{"compound": "1L Bi2Se3 supported on Rh(110)", "method": "ML-r2SCAN+rVV10 with HSE06 band edges", "remark": "this method failed a lab check", "electron barrier [eV]": -0.49}